Machine-learning estimates for possibly hypothetical materials (not simulated directly)

Q: What does ML-HSE06 give for lanthanum calcium oxyborate in Cm?
A: The predicted band gap is 6.1 eV.

Task: estimate the ML-r2SCAN with hybrid band edges result for B0.8P0.2O1.7 on a Ge7Sn substrate (remark: a learned potential made the glass; this method failed a lab check).
Answer: electron barrier 4.9 eV

Q: What does ML-r2SCAN+rVV10 give for a-Al0.62Zr0.38Ox (remark: a learned potential made the glass)?
A: The Young's modulus is 148 GPa.

Q: What does an ML model of a dielectric-dependent hybrid + spin-orbit coupling give for a CaSnO3/SrHfO3 heterostructure (substrate: PbSnO3(001)) (remark: this method failed a lab check)?
A: The electron barrier from the first layer into the second is 2.1 eV.